Surrogate-model predictions

At the ML-r2SCAN+rVV10 level, a film of dysprosium (0001) [P63/mmc] on ThGe (100) [Fm-3m] shows an ideal work of separation (W_sep) of 2.26 J/m^2.
According to ML-r2SCAN+rVV10, a film of BaNbO3 (100) [Pm-3m] on barium stannate (100) [Pm-3m] (remark: this method failed a lab check: work of separation) has an ideal work of separation (W_sep) of 3.18 J/m^2.